Rough figures, taken from calculations and perturbed at random

4H-SiC, one B atom in place of a host C atom and one F atom in place of a host C atom on neighbouring sites by approximate HSE06 => ε(+2/0) − E_V 1.16 eV
zinc-blende InP, Sn_In-V_P pair by approximate HSE06 (remark: at or just beyond a band edge in HSE06) => 0/-1 level relative to the VBM 2.08 eV
monoclinic ZrO2, nearest-neighbor pair of a missing oxygen atom and nitrogen at an oxygen site by approximate HSE06 (remark: the host may rearrange around N_O–v_O(+7); N_O–v_O(+7) may not be converged; N_O–v_O(+6) may not be converged) => position of the +7/+6 level above the VBM 0.98 eV
wurtzite GaN, Ca substituting for Ga beside C in place of one N atom by approximate HSE06 => transition level above valence band (+2/-1) 1.36 eV
HfZrO4 (Pc), substitutional carbon on the oxygen sublattice paired with magnesium replacing a hafnium atom, an ordered alloy by approximate HSE06 => ε(+2/-1) above the valence band maximum 3.25 eV